Estimated by a model fitted to DFT

{"compound": "monoclinic ZrO2", "space_group": "P2_1/c, No. 14", "system": "Be–S complex (Be_i–S_O)", "method": "estimated HSE", "Eb (S_O⁰ + Be_i⁰ -> (S_O-Be_i)⁰, > 0 is attractive) [eV]": 0.37}
{"compound": "cassiterite (SnO2)", "system": "S–F complex (S_O–F_O)", "method": "ML-HSE", "Eb (F_O⁺ + S_O⁶⁺ -> (F_O-S_O)⁷⁺, > 0 is attractive) [eV]": -1.29}
{"compound": "beta-Si3N4", "system": "H–Lu complex (H_i–Lu_Si)", "method": "ML-HSE", "Eb (neutral pair from neutral constituents, > 0 is attractive) [eV]": 4.58}
{"compound": "CuAu-I ordered In0.5Ga0.5As", "space_group": "P-4m2, No. 115", "system": "Y–B complex (Y_Ga–B_In), compositionally ordered alloy", "method": "surrogate HSE", "Eb (B_In⁰ + Y_Ga⁰ -> (B_In-Y_Ga)⁰, > 0 is attractive) [eV]": 0.31}
{"compound": "beta-Ga2O3", "space_group": "C2/m, No. 12", "system": "W–Nb complex (W_Ga–Nb_Ga)", "method": "ML-predicted HSE", "Eb (Nb_Ga²⁺ + W_Ga⁺ -> (Nb_Ga-W_Ga)³⁺, > 0 is attractive) [eV]": -0.6}
{"compound": "ZnGaInO4", "space_group": "P2/m, No. 10", "system": "W–Hf complex (W_In–Hf_Ga), compositionally ordered alloy", "method": "estimated HSE", "Eb (Hf_Ga⁺ + W_In²⁺ -> (Hf_Ga-W_In)³⁺, > 0 is attractive) [eV]": -0.4}
{"compound": "ZnO", "system": "Li–Br complex (Li_i–Br_O)", "method": "surrogate HSE", "Eb (Br_O⁺ + Li_i⁺ -> (Br_O-Li_i)²⁺, > 0 is attractive) [eV]": -0.36}
{"compound": "diamond-cubic Ge", "space_group": "Fd-3m", "system": "In on Ge's site next to Na on Ge's site", "method": "ML-predicted HSE", "Eb (In_Ge⁻ + Na_Ge⁻ + h⁺ -> (In_Ge-Na_Ge)⁻, > 0 is attractive) [eV]": 0.8}
{"compound": "2H-MoS2", "system": "W–Be complex (W_Mo–Be_Mo)", "method": "ML-estimated HSE", "Eb (Fermi level at the conduction band minimum, > 0 is attractive) [eV]": -0.12}
{"compound": "zinc-blende GaAs", "space_group": "F-43m", "system": "B on Ga's site next to Y on Ga's site", "method": "surrogate HSE", "Eb (neutral pair from neutral constituents, > 0 is attractive) [eV]": 0.18}
{"compound": "zinc-blende BN", "system": "P–Al complex (P_N–Al_B)", "method": "ML-predicted HSE", "Eb (neutral pair from neutral constituents, > 0 is attractive) [eV]": -0.91}
{"compound": "anatase TiO2", "system": "P–Ga complex (P_Ti–Ga_Ti)", "method": "ML-predicted HSE", "Eb (Ga_Ti⁻ + P_Ti⁺ -> (Ga_Ti-P_Ti)⁰, > 0 is attractive) [eV]": 0.33}
{"compound": "GaN", "system": "vacancy–Li complex (V_Ga–Li_Ga)", "method": "ML-HSE", "Eb (neutral pair from neutral constituents, > 0 is attractive) [eV]": 1.85}
{"compound": "cubic In2O3", "system": "N–Mo complex (N_i–Mo_In)", "method": "surrogate HSE", "Eb (Mo_In³⁺ + N_i²⁺ -> (Mo_In-N_i)⁵⁺, > 0 is attractive) [eV]": -2.14}
{"compound": "quartz-type GeO2", "system": "Ni–Sc complex (Ni_i–Sc_Ge)", "method": "estimated HSE", "Eb (Sc_Ge⁻ + Ni_i²⁺ -> (Sc_Ge-Ni_i)⁺, > 0 is attractive) [eV]": 2.37}
{"compound": "InP", "system": "Y–C complex (Y_In–C_P)", "method": "ML-HSE", "Eb (C_P⁻ + Y_In⁰ + h⁺ -> (C_P-Y_In)⁰, > 0 is attractive) [eV]": 0.15}
{"compound": "CdTe", "system": "Ge–Br complex (Ge_Cd–Br_Te)", "method": "estimated HSE", "Eb (Br_Te⁺ + Ge_Cd⁰ -> (Br_Te-Ge_Cd)⁺, > 0 is attractive) [eV]": 0.54}
{"compound": "Si", "system": "Na–Ba complex (Na_i–Ba_Si)", "method": "ML-estimated HSE", "Eb (neutral pair from neutral constituents, > 0 is attractive) [eV]": 1.19}
{"compound": "θ-Al2O3", "system": "Y–Mg complex (Y_Al–Mg_Al)", "method": "ML-HSE", "Eb (Mg_Al⁻ + Y_Al⁰ -> (Mg_Al-Y_Al)⁻, > 0 is attractive) [eV]": 0.05}
{"compound": "AlN", "system": "Fe–As complex (Fe_Al–As_N)", "method": "ML-estimated HSE", "Eb (As_N⁰ + Fe_Al⁻ -> (As_N-Fe_Al)⁻, > 0 is attractive) [eV]": 0.52}
{"compound": "4H-SiC", "space_group": "P6_3mc, No. 186", "system": "Ta–P complex (Ta_C–P_Si)", "method": "ML-estimated HSE", "Eb (P_Si⁺ + Ta_C⁰ -> (P_Si-Ta_C)⁺, > 0 is attractive) [eV]": 0.92}
{"compound": "Si2N2O", "space_group": "Cmc2_1, No. 36", "system": "Be–F complex (Be_i–F_O)", "method": "ML-estimated HSE", "Eb (neutral pair from neutral constituents, > 0 is attractive) [eV]": 2.16}
{"compound": "cubic CeO2", "system": "Mn–Li complex (Mn_i–Li_Ce)", "method": "ML-predicted HSE", "Eb (Fermi level in the middle of the gap, > 0 is attractive) [eV]": 3.25}